Machine-learning estimates for materials that may not exist.

- C15H11VO2S in P-1: ML-r2SCAN + spin-orbit coupling coefficient α of the linear-in-k spin splitting in the conduction band 0.0000 eV Å
- Li3SbSe4 in I-42m: ML-r2SCAN + spin-orbit coupling coefficient α of the linear-in-k spin splitting in the conduction band 0.0749 eV Å
- Rb2Na2Mo5O17 in P-1: ML-r2SCAN + spin-orbit coupling coefficient α of the linear-in-k spin splitting in the conduction band 0.0000 eV Å
- BiGaS3 in Pnma: ML-r2SCAN + spin-orbit coupling coefficient α of the linear-in-k spin splitting in the conduction band 0.0000 eV Å
- K3Tl4InI8 in R-3m: ML-r2SCAN + spin-orbit coupling coefficient α of the linear-in-k spin splitting in the conduction band 0.0000 eV Å
- Mn7H5KO5S in P-1: ML-r2SCAN + spin-orbit coupling coefficient α of the linear-in-k spin splitting in the conduction band 0.0000 eV Å
- Rb2PH4N in R3: ML-r2SCAN + spin-orbit coupling coefficient α of the linear-in-k spin splitting in the conduction band 0.0761 eV Å
- K2PbGeCl6 in R3: ML-r2SCAN + spin-orbit coupling coefficient α of the linear-in-k spin splitting in the conduction band 1.1426 eV Å
- La3CuO6 in Cmc21: ML-r2SCAN + spin-orbit coupling coefficient α of the linear-in-k spin splitting in the conduction band 0.0663 eV Å
- C12H9Cl5GaRu3P3 in P2_1/m: ML-r2SCAN + spin-orbit coupling coefficient α of the linear-in-k spin splitting in the conduction band 0.0000 eV Å
- Ba2B2O5 in P2_1/c: ML-r2SCAN + spin-orbit coupling coefficient α of the linear-in-k spin splitting in the conduction band 0.0000 eV Å
- PaCo4AsCl2O8 in R3: ML-r2SCAN + spin-orbit coupling coefficient α of the linear-in-k spin splitting in the conduction band 0.1211 eV Å